ML estimates for materials that may not exist.

Formula	Space group	Case	Functional	Isotope-pure lattice thermal conductivity (LTC) [W/(m·K)]
K4BaSb3N5	P1, triclinic	absolute temperature 300 K	ML-r2SCAN+rVV10	0.86